# Estimates from a network trained on simulations for real and hypothetical materials (not simulated directly)

With ML-r2SCAN meta-GGA, we obtain for the Ga/4H-SiC(0001) metal-semiconductor junction an interface energy of 1.5 J/m².
With ML-HSE06 hybrid DFT, we obtain for BaSr3CaSe5 [P21] an electronic permittivity of 4.7.
With ML-r2SCAN+rVV10, we obtain for WSi2(101) (molybdenum disilicide type) covered by Sb(0001) (remark: this method failed a lab check) a work of separation of 1.0 J/m².
With an ML model of the study of a defect (r2SCAN, against HSE06's band edges), we obtain for Ti_Al in Na3Ca3AlP4 [P63mc] (remark: further charges may be stable) a defect's formation energy in mid-gap, under the growth that favours it of 0.4 eV.